{"formula": "ordered Ge₀.₅Sn₀.₅S", "sg": "I4₁/amd", "xc": "ML-DFT-HSE06", "predicted band gap [eV]": 0.1}
{"formula": "a-HfO₂ with a crystalline MoNb metal gate, interfacial oxygen 7 nm⁻²", "xc": "ML-DFT-r2SCAN", "remark": "a learned potential made the glass; this method failed a lab check", "effective work function [eV]": 4.3}